Machine-learning estimates, not calculations

Crystal & System & Theory & Remark & (3+/2+) charge transition level above the VBM [eV] \\
\hline
A-type La2O3 & Co-Fe pair (Co_i–Fe_La) & ML-estimated HSE06 & shallow levels aren't counted & 1.44 \\